Calculated results with some random noise added

With approximate HSE06, we obtain for Ba at a Hf site paired with W replacing a Hf atom in monoclinic HfO2 a ε(-1/-2) referenced to the valence band edge of 4.31 eV.